Output of a DFT surrogate for real and hypothetical materials

With an ML model of a learned potential, we obtain for a-Si0.11Sb0.14Te0.58S0.17 a density of 4.9 g/cc. Calculations on a-Al0.39Mg0.36Ta0.17Si0.08O1.53 with an ML model of a learned potential yield a density of 4.1 g/cc.